Calculated results with some random noise added

## h-BN, Si-on-B substitution next to N on the B sublattice
approximate HSE06 results
remark: the host may rearrange around N_B–Si_B(0)
binding energy of the 0 complex: 0.97 eV

## wurtzite AlN, Ca on the Al site paired with a H_i interstitial
approximate HSE06 results
binding energy of the 0 complex: 1.58 eV